Approximate values: calculated results with some random noise added.

In this work, the minimum energy found with respect to the nearest pair for charge -2 and defect–defect distance 3.85 Å for Mg at the Al position next to Ca at the Al position in α-aluminum(III) oxide (R-3c) at the approximate r²SCAN level is about -0.1 eV.
Entry for a substitutional Ga atom next to a substitutional Ga atom in diamond cubic elemental silicon: approximate r²SCAN minimum energy found with respect to the nearest pair for charge -2 and defect–defect distance 3.85 Å = -0.38 eV.
The table lists the approximate r²SCAN minimum energy found with respect to the nearest pair for charge 0 and defect–defect distance 4.52 Å for a vacancy next to a vacancy in elemental silicon-I as 1.90 eV.
The short answer is that the approximate r²SCAN minimum energy found with respect to the nearest pair for charge -2 and defect–defect distance 4.56 Å for Ge on Zr's site next to Mg on Zr's site in monoclinic ZrO2 (P21/c) is 0.34 eV.
In the case of In at the Ga position next to In at the Ga position in wurtzite gallium mononitride, the minimum energy found with respect to the nearest pair for charge 0 and defect–defect distance 4.5 Å from approximate r²SCAN is about -0.2 eV.
Note that the approximate r²SCAN minimum energy found with respect to the nearest pair for charge -2 and defect–defect distance 4.2 Å for N at the O position next to N at the O position in cubic scandium sesquioxide is 0.15 eV.
Within approximate r²SCAN, the minimum energy found with respect to the nearest pair for charge 0 and defect–defect distance 4.47 Å for Ta at the Zr position next to N at the O position in monoclinic zirconium(IV) oxide (P2_1/c) comes to about 0.32 eV.
According to approximate r²SCAN, the minimum energy found with respect to the nearest pair for charge 0 and defect–defect distance 3.98 Å for N on S's site next to Re on Mo's site in 2H-MoS2 (P63/mmc) equals 0.13 eV.
As for N on O's site next to Si on Ga's site in InGaZnO4 (P2/m, an ordered alloy), the minimum energy found with respect to the nearest pair for charge 0 and defect–defect distance 3.94 Å with approximate r²SCAN comes out at about 0.2 eV.
Here the minimum energy found with respect to the nearest pair for charge 0 and defect–defect distance 3.79 Å for N at the O position next to In at the Zn position in wurtzite zinc monoxide (P6_3mc) is given by approximate r²SCAN as about 0.43 eV.
Using approximate r²SCAN, we find that the minimum energy found with respect to the nearest pair for charge -2 and defect–defect distance 3.64 Å for N at the O position next to Mg at the Ga position in beta-gallium sesquioxide is about -0.5 eV.
For the minimum energy found with respect to the nearest pair for charge +3 and defect–defect distance 4.28 Å for an O vacancy defect next to Nb at the Hf position in monoclinic hafnium(IV) oxide (P2_1/c), the approximate r²SCAN value is -0.13 eV.
